Estimates, from a fitted model

ML-estimated linear thermal expansion coefficient [×10⁻⁶ K⁻¹]
TiSiO4 is 4.9
KTmMo$_{2}$O$_{8}$ is 15
W$_{0.38}$Rh$_{0.62}$ is 7.0
Ag$_{3}$BaF$_{5}$ is 23
Pd$_{2}$Ge is 17
Na$_{0.94}$Zr$_{0.2}$Ni$_{0.8}$O$_{2}$ is 14
Ca$_{2}$SbCO$_{6}$ is 13
NiV$_{2}$SrLi$_{2}$O$_{8}$ is 13
Fe$_{7}$B$_{3}$ is 10
Be$_{0.06}$Mg$_{0.94}$SiN$_{2}$ is 4.5
Al0.5Sc0.5N is 6.3
AgGaTi$_{2}$O$_{6}$ is 7.2
PbRuO$_{4}$ is 9
Cs$_{2}$BrF$_{5}$ is 47
Ga3ClSe4 is 12
NbB$_{12}$ is 6.5